ML estimates for real and hypothetical materials:

ML-DFT-r2SCAN run on Fe60Mg24Zr16 metallic glass (remark: a learned potential made the glass; the modulus is about 15% above a fully relaxed glass's) finished: Young's modulus (Y) = 89 GPa